Learned estimates of DFT results for known or invented materials.

We ran ML-r²SCAN on a (100)-oriented surface of Na2HgSnS4 in C2, No. 5 and found that its ionization energy is 6.16 eV.
We ran ML-r²SCAN on a (10-14)-oriented surface of CaPtGe3O9 in R-3, No. 148 and found that its ionization energy is 6.48 eV.
When the (010) surface of Li3FeRhO5 in P-1 is calculated with ML-r2SCAN+U, the ionization energy is 4.72 eV.
When the (110) surface of CuGaSiSe4 in I-4 is calculated with ML-r²SCAN, the ionization energy is 5.70 eV.
When a (100)-oriented surface of SrGe3O7 in P21/m, No. 11 is calculated with ML-r²SCAN, the ionization energy is 5.95 eV.
We ran ML-r2SCAN+rVV10 on a (11-28)-oriented surface of SrS in P63/mmc, No. 194 and found that its ionization energy is 4.40 eV.
When a (1-10)-oriented surface of Sr3Zn3Ge4O14 in P1, No. 1 is calculated with ML-r²SCAN, the ionization energy is 6.09 eV.
When a (10-14)-oriented surface of KNdTe2 in R-3m, No. 166 is calculated with ML-r2SCAN+rVV10 (remark: 4f levels left out), the ionization energy is 4.81 eV.
We ran ML-r2SCAN+rVV10 on a (0001)-oriented surface of Li2HfN2 in P-3m1, No. 164 and found that its ionization energy is 2.27 eV.
When a (112)-oriented surface of Li4Y3BiF16 in P-4, No. 81 is calculated with ML-r²SCAN, the ionization energy is 7.95 eV.
We ran ML-r²SCAN on a (100)-oriented surface of Ca2YMoO5N in Cmc21, No. 36 and found that its ionization energy is 5.49 eV.
When a (0001)-oriented surface of Ge2TeBr2 in R-3m, No. 166 is calculated with ML-r²SCAN, the ionization energy is 5.82 eV.
We ran ML-r2SCAN+D4 on a (0001)-oriented surface of BiSnTe3 in R-3, No. 148 and found that its ionization energy is 5.22 eV.
When a (331)-oriented surface of Sb2O5 in Fm-3m, No. 225 is calculated with ML-r²SCAN, the ionization energy is 7.42 eV.
We ran ML-r2SCAN+rVV10 on a (01-11)-oriented surface of NaAcTeSe in R3m, No. 160 and found that its ionization energy is 4.83 eV.
When a (10-12)-oriented surface of PbSr2O3 in P-3m1, No. 164 is calculated with ML-r²SCAN, the ionization energy is 3.81 eV.
We ran ML-r²SCAN on a (211)-oriented surface of Ba2PtTiO6 in Fm-3m, No. 225 and found that its ionization energy is 5.08 eV.
We ran ML-r²SCAN on a (013)-oriented surface of Hf2SnN4 in Imma, No. 74 and found that its ionization energy is 4.89 eV.
We ran ML-r2SCAN+rVV10 on a (010)-oriented surface of SrBiS2F in Pmn21, No. 31 and found that its ionization energy is 5.45 eV.
We ran ML-r2SCAN+U on a (11-20)-oriented surface of CrP3O9 in P-6c2, No. 188 and found that its ionization energy is 7.69 eV.
When a (0001)-oriented surface of SnSb2O6 in P-31m, No. 162 is calculated with ML-r²SCAN, the ionization energy is 5.94 eV.
When a (311)-oriented surface of LiGdNiSn in F-43m, No. 216 is calculated with ML-r2SCAN+rVV10, the ionization energy is 3.31 eV.
When a (11-23)-oriented surface of LaSF in P63/mmc, No. 194 is calculated with ML-r²SCAN, the ionization energy is 5.48 eV.
When the (010) surface of SnO2 in Pbcn is calculated with ML-r2SCAN+rVV10, the ionization energy is 7.40 eV.